These calculated values have been blurred a little, so none is exact

compound & symmetry & system & method & remark & result \\
\hline
cubic diamond (carbon) & - & H–Al defect pair (H$_{\mathrm{i}}$–Al$_{\mathrm{C}}$) & approximate HSE06 & - & association energy (energy released on pairing) for (Al$_{\mathrm{C}}$–H$_{\mathrm{i}}$)$^{0}$ from Al$_{\mathrm{C}}^{-}$ + H$_{\mathrm{i}}^{+}$ 2.56 eV \\
α-quartz germanium dioxide & P3$_{1}$21 & vacancy–F defect pair (V$_{\mathrm{O}}$–F$_{\mathrm{O}}$) & approximate HSE06 & F_O–v_O(+3) may not be converged & association energy (energy released on pairing) for (F$_{\mathrm{O}}$–V$_{\mathrm{O}}$)$^{3+}$ from F$_{\mathrm{O}}^{+}$ + V$_{\mathrm{O}}^{2+}$ -0.33 eV \\
diamond cubic Si & Fd-3m & Zn on Si's site next to interstitial O & approximate HSE06 & - & association energy (energy released on pairing) for (Zn$_{\mathrm{Si}}$–O$_{\mathrm{i}}$)$^{2-}$ from Zn$_{\mathrm{Si}}^{2-}$ + O$_{\mathrm{i}}^{0}$ -0.36 eV \\
monoclinic hafnium oxide & P2$_{1}$/c & O–Sn defect pair (O$_{\mathrm{i}}$–Sn$_{\mathrm{Hf}}$) & approximate HSE06 & - & association energy (energy released on pairing) for Fermi energy at mid-gap 0.21 eV \\
tetragonal SrTiO3 & I4/mcm & La on Sr's site next to a vacancy of O & approximate HSE06 & sensitive to the host's soft mode; the perfect host can distort, which the reference lacks & association energy (energy released on pairing) for (La$_{\mathrm{Sr}}$–V$_{\mathrm{O}}$)$^{3+}$ from La$_{\mathrm{Sr}}^{+}$ + V$_{\mathrm{O}}^{2+}$ 0.01 eV \\
Si2N2O & Cmc21 & Al on Si's site next to C on N's site & approximate HSE06 & - & (-/0) defect level above the top of the valence band 1.23 eV \\
β-silicon nitride & - & O–Mg defect pair (O$_{\mathrm{N}}$–Mg$_{\mathrm{Si}}$) & approximate HSE06 & - & association energy (energy released on pairing) for Fermi energy at mid-gap 2.59 eV \\
A-lanthanum oxide & - & Y–Y defect pair (Y$_{\mathrm{La}}$–Y$_{\mathrm{La}}$) & approximate HSE06 & - & association energy (energy released on pairing) for (Y$_{\mathrm{La}}$–Y$_{\mathrm{La}}$)$^{0}$ from Y$_{\mathrm{La}}^{0}$ + Y$_{\mathrm{La}}^{0}$ -0.22 eV \\
α-alumina & R-3c & Y–Ti defect pair (Y$_{\mathrm{Al}}$–Ti$_{\mathrm{Al}}$) & approximate HSE06 & - & (-/0) defect level above the top of the valence band 5.73 eV \\
Sc$_{2}$O$_{3}$ (scandium oxide) & Ia-3 & interstitial N (N$_{\mathrm{i}}$) diffusion, bixbyite, 3- charge state & approximate r²SCAN & In r2SCAN a form with the displaced host atom further from the guest, or the host further rearranged, lies up to 0.3 eV below the lowest compact form & three-dimensional migration energy 2.14 eV \\
wurtzite zinc oxide & - & Sn–Ag defect pair (Sn$_{\mathrm{Zn}}$–Ag$_{\mathrm{Zn}}$) & approximate HSE06 & - & association energy (energy released on pairing) for (Ag$_{\mathrm{Zn}}$–Sn$_{\mathrm{Zn}}$)$^{2+}$ from Ag$_{\mathrm{Zn}}^{0}$ + Sn$_{\mathrm{Zn}}^{2+}$ -0.02 eV \\
InGaZnO4 & P2/m & Al on Ga's site next to Li on Zn's site, an ordered alloy & approximate HSE06 & - & association energy (energy released on pairing) for Fermi energy at the conduction band edge 0.05 eV \\